Surrogate-model predictions

{"compound": "Ti2O(10-10) on a Te2SO7(010) substrate", "method": "estimated r2SCAN+rVV10", "remark": "this method failed a lab check: work of separation", "work of separation W_sep [J m-2]": 1.4}
{"compound": "Cmcm YSi(001) on Pm-3m SrMg(100)", "method": "estimated r2SCAN+rVV10", "work of separation W_sep [J m-2]": 1.62}
{"compound": "YAg(111) on an YCu5(0001) substrate", "method": "estimated r2SCAN+rVV10", "work of separation W_sep [J m-2]": 3.09}
{"compound": "Y3Ge4(001) on a Ta2C(10-10) substrate", "method": "estimated r2SCAN+rVV10", "work of separation W_sep [J m-2]": 3.44}
{"compound": "Im-3m Ir3Ge7(110) on P6/mmm NbB2(10-11)", "method": "estimated r2SCAN+rVV10", "work of separation W_sep [J m-2]": 2.37}
{"compound": "TaC(100) on a Fe(100) substrate", "method": "estimated r2SCAN+rVV10", "work of separation W_sep [J m-2]": 3.05}
{"compound": "Cd(0001) on an InN(10-10) substrate", "method": "estimated r2SCAN+rVV10", "remark": "this method failed a lab check: work of separation", "work of separation W_sep [J m-2]": 1.27}
{"compound": "Cmcm YSi(010) on I4/mmm In(101)", "method": "estimated r2SCAN+rVV10", "work of separation W_sep [J m-2]": 1.61}